Estimated by a model fitted to DFT

Calculations on interstitial F (Fᵢ) diffusion in zinc blende ZnTe (q = +1) with ML-estimated DFT-r2SCAN yield a migration barrier of 0.74 eV.
With ML-estimated DFT-r2SCAN, we obtain for interstitial Au (Auᵢ) diffusion in diamond-cubic Ge (q = +1) a migration barrier of 0.19 eV.
Calculations on V_Si-mediated F_Si diffusion in 4H-SiC (q = +1) with ML-DFT-r2SCAN yield a migration barrier of 6.69 eV.
With estimated DFT-r2SCAN, we obtain for interstitial H (Hᵢ) diffusion in fluorite-type NiSi₂ a migration barrier of 0.64 eV.
With ML-DFT-r2SCAN, we obtain for V_Ge-mediated W_Ge diffusion in rutile GeO₂ (q = -2) a migration barrier of 3.47 eV.
Calculations on interstitial I (Iᵢ) diffusion in monoclinic ZrO₂ (q = -1) with surrogate DFT-r2SCAN yield a migration barrier of 1.77 eV.
Calculations on W migration by the interstitial mechanism in InP (space group F-43m) (zinc-blende, charge +1) with surrogate DFT-r2SCAN yield a migration barrier of 1.07 eV.
With ML-estimated DFT-r2SCAN, we obtain for interstitial Si (Siᵢ) diffusion in polar orthorhombic HfO₂ (q = +2) a migration barrier of 1.62 eV.
Calculations on interstitial C (Cᵢ) diffusion in θ-Al₂O₃ (q = +2) with ML-estimated DFT-HSE06 yield a migration barrier of 1.36 eV.
With ML-predicted DFT-r2SCAN, we obtain for interstitial Sn (Snᵢ) diffusion in cuprite Cu₂O (q = +2) a migration barrier of 0.72 eV.
Calculations on V_O-mediated Se_O diffusion in zircon-type HfSiO₄ (q = 0) with surrogate DFT-r2SCAN yield a migration barrier of 4.23 eV.
Calculations on Au migration by the interstitial mechanism in LaAlO3 (space group R-3c) (rhombohedral, charge +1) with ML-DFT-HSE06 yield a migration barrier of 1.12 eV.
Calculations on interstitial Sr (Srᵢ) diffusion in orthorhombic Si₂N₂O (q = +2) with ML-DFT-r2SCAN yield a migration barrier of 1.22 eV.
Calculations on interstitial Ga (Gaᵢ) diffusion in diamond-cubic C (q = -1) with surrogate DFT-HSE06 yield a migration barrier of 4.32 eV.
With ML-DFT-HSE06, we obtain for interstitial C (Cᵢ) diffusion in diamond-cubic Si (q = -2) a migration barrier of 0.7 eV.
With ML-DFT-r2SCAN, we obtain for V_Rh-mediated In_Rh diffusion in fcc Rh a migration barrier of 2.02 eV.
Calculations on V_Si-mediated Co_Si diffusion in orthorhombic NiSi with ML-predicted DFT-r2SCAN yield a migration barrier of 1.77 eV.
Calculations on interstitial Pd (Pdᵢ) diffusion in anatase TiO₂ (q = +3) with estimated DFT-HSE06 yield a migration barrier of 1.24 eV.
With ML-estimated DFT-r2SCAN, we obtain for C migration by the interstitial mechanism in ZrSiO4 (space group I41/amd) (zircon-type, charge +4) a migration barrier of 1.92 eV.
With estimated DFT-HSE06, we obtain for interstitial C (Cᵢ) diffusion in β-Si₃N₄ (q = 0) a migration barrier of 1.18 eV.
With ML-estimated DFT-r2SCAN, we obtain for Cu migration by the interstitial mechanism in SiO2 (space group P3221) (α-quartz, charge 0) a migration barrier of 0.14 eV.
Calculations on Se migration by the interstitial mechanism in YF3 (space group Pnma) (orthorhombic, charge -2) with surrogate DFT-r2SCAN yield a migration barrier of 0.98 eV.
Calculations on interstitial Co (Coᵢ) diffusion in rutile SnO₂ (q = 0) with ML-DFT-r2SCAN yield a migration barrier of 0.24 eV.
Calculations on Pt migration by the interstitial mechanism in WSe2 (space group P63/mmc) (bulk 2H, charge 0) with ML-predicted DFT-HSE06 yield a migration barrier of 1.3 eV.